ML estimates for materials that may not exist (not first-principles results):

ML-r2SCAN+rVV10 run on CaSe (100)/CaTe (100) interface (remark: this method failed a lab check) finished: W_sep = 0.6 J m-2
ML-r2SCAN+rVV10 run on Na2O (111)/Ca3GeO (011) interface (remark: this method failed a lab check) finished: W_sep = 0.8 J m-2
ML-r2SCAN+rVV10 run on P42/mnm IrO2(100) on R-3m NaTmS2(10-14) (remark: this method failed a lab check) finished: W_sep = 1.5 J m-2
ML-r2SCAN+rVV10 run on NbBO4 (100)/Cu3Al (001) interface (remark: this method failed a lab check) finished: W_sep = 1.4 J m-2
ML-r2SCAN+rVV10 run on MgCl2 (0001)/TiO2 (100) [P42/mnm] interface (remark: this method failed a lab check) finished: W_sep = 0.2 J m-2
ML-r2SCAN+rVV10 run on Al (110)/LuNiSb (110) interface (remark: this method failed a lab check) finished: W_sep = 2.1 J m-2
ML-r2SCAN+rVV10 run on Pb2ZrTiO6 (110) [perovskite (100)]/Ba3In2O6 (001) interface (remark: this method failed a lab check) finished: W_sep = 2.5 J m-2
ML-r2SCAN+rVV10 run on BaBr2 (001)/SiS2 (100) interface (remark: this method failed a lab check) finished: W_sep = 0.2 J m-2